Learned estimates of DFT results for possibly hypothetical materials:

ML-r2SCAN+rVV10 with HSE06 band edges run on Pnma PdSi(011) on P63mc ZnO(10-10) (remark: this method failed a lab check) finished: n-type barrier height = -0.1 eV
ML-r2SCAN+rVV10 with HSE06 band edges run on silver (111)/potassium peroxide (111) contact (remark: this method failed a lab check) finished: n-type barrier height = 3.4 eV
ML-r2SCAN+rVV10 with HSE06 band edges run on I41md NbAs(001) on Fm-3m BaS(100) (remark: this method failed a lab check) finished: n-type barrier height = 0.2 eV
ML-r2SCAN+rVV10 with HSE06 band edges run on Pm-3m Pd3Sn(100) on C2/m As2Te3(100) (remark: this method failed a lab check) finished: n-type barrier height = 0.3 eV
ML-r2SCAN+rVV10 with HSE06 band edges run on tantalum carbide (100)/zirconium diselenide (0001) contact (remark: this method failed a lab check) finished: n-type barrier height = 0.2 eV
ML-r2SCAN+rVV10 with HSE06 band edges run on dihafnium sulfide (0001)/cubic carbon (100) contact (remark: this method failed a lab check) finished: n-type barrier height = 4.2 eV
ML-r2SCAN+rVV10 with HSE06 band edges run on tungsten disilicide (110)/hexagonal cadmium selenide (11-20) contact, fit 4 (remark: this method failed a lab check) finished: n-type barrier height = -0.1 eV
ML-r2SCAN+rVV10 with HSE06 band edges run on gold (100)/calcium pyrovanadate (001) contact (remark: this method failed a lab check) finished: n-type barrier height = 1.0 eV
ML-r2SCAN+rVV10 with HSE06 band edges run on LaPd3 (100)/LaOS (111) contact (remark: this method failed a lab check) finished: n-type barrier height = 1.5 eV
ML-r2SCAN+rVV10 with HSE06 band edges run on Ti2AlC (0001)/silicon disulfide (110) contact (remark: this method failed a lab check) finished: n-type barrier height = 1.9 eV
ML-r2SCAN+rVV10 with HSE06 band edges run on yttrium dihydride (110)/tellurium dioxide (101) contact (remark: this method failed a lab check) finished: n-type barrier height = 1.0 eV
ML-r2SCAN+rVV10 with HSE06 band edges run on zirconium monosilicide (001)/tetragonal germanium dioxide (110) contact, fit 2 (remark: this method failed a lab check) finished: n-type barrier height = 0.2 eV
ML-r2SCAN+rVV10 with HSE06 band edges run on cobalt monoboride (110)/strontium stannate (001) contact (remark: this method failed a lab check) finished: n-type barrier height = 0.3 eV
ML-r2SCAN+rVV10 with HSE06 band edges run on vanadium diboride (10-11)/silver aluminum selenide (101) contact (remark: this method failed a lab check) finished: n-type barrier height = 0.8 eV
ML-r2SCAN+rVV10 with HSE06 band edges run on niobium diselenide (0001)/manganese dioxide (100) contact (remark: this method failed a lab check) finished: n-type barrier height = 0.4 eV
ML-r2SCAN+rVV10 with HSE06 band edges run on bcc tungsten (110)/silver thiophosphate (100) contact (remark: this method failed a lab check) finished: n-type barrier height = 1.2 eV
ML-r2SCAN+rVV10 with HSE06 band edges run on R-3m PtCoO2(01-12) on C2/c Ta2O5(100) (remark: this method failed a lab check) finished: n-type barrier height = 1.3 eV
ML-r2SCAN+rVV10 with HSE06 band edges run on Pm-3m FeNi3(100) on R-3m RbLuSe2(10-14) (remark: this method failed a lab check) finished: n-type barrier height = 0.7 eV
ML-r2SCAN+rVV10 with HSE06 band edges run on gold (111)/iron borate (10-14) contact (remark: this method failed a lab check) finished: n-type barrier height = 1.0 eV
ML-r2SCAN+rVV10 with HSE06 band edges run on YAg (100)/calcium hydride (001) contact, fit 3 (remark: this method failed a lab check) finished: n-type barrier height = 0.9 eV
ML-r2SCAN+rVV10 with HSE06 band edges run on SrTl (110)/AgLaOS (102) contact (remark: this method failed a lab check) finished: n-type barrier height = 0.5 eV
ML-r2SCAN+rVV10 with HSE06 band edges run on LaRh2 (100)/SrAl2Te4 (010) (Cccm) contact (remark: this method failed a lab check) finished: n-type barrier height = 0.2 eV
ML-r2SCAN+rVV10 with HSE06 band edges run on P42/mnm MoO2(100) on P42/nmc HgI2(001) (remark: this method failed a lab check) finished: n-type barrier height = 1.4 eV
ML-r2SCAN+rVV10 with HSE06 band edges run on titanium nitride (100)/AlGaAs2 (100) [zincblende (110)] contact (remark: this method failed a lab check) finished: n-type barrier height = 1.1 eV
ML-r2SCAN+rVV10 with HSE06 band edges run on dimolybdenum carbide (010)/beryllium carbide (111) contact (remark: this method failed a lab check) finished: n-type barrier height = 1.2 eV
ML-r2SCAN+rVV10 with HSE06 band edges run on PdCoO2 (01-15)/platinum(II) sulfide (112) contact (remark: this method failed a lab check) finished: n-type barrier height = 0.8 eV
ML-r2SCAN+rVV10 with HSE06 band edges run on niobium phosphide (103)/magnesium oxide (100) contact (remark: this method failed a lab check) finished: n-type barrier height = 4.4 eV
ML-r2SCAN+rVV10 with HSE06 band edges run on Pm-3m PdCu3(100) on F-43m CdSe(100) (remark: this method failed a lab check) finished: n-type barrier height = 0.3 eV
ML-r2SCAN+rVV10 with HSE06 band edges run on iridium oxide (100)/rhombohedral germanium telluride (11-20) contact (remark: this method failed a lab check) finished: n-type barrier height = 0.7 eV
ML-r2SCAN+rVV10 with HSE06 band edges run on Fm-3m Pt(111) on P42/mnm MgTa2O6(101) (remark: this method failed a lab check) finished: n-type barrier height = 1.8 eV
ML-r2SCAN+rVV10 with HSE06 band edges run on titanium aluminum carbide 312 (0001)/gallium phosphate (0001) contact (remark: this method failed a lab check) finished: n-type barrier height = 1.2 eV
ML-r2SCAN+rVV10 with HSE06 band edges run on ZrRu (110)/strontium selenide (100) contact (remark: this method failed a lab check) finished: n-type barrier height = 0.3 eV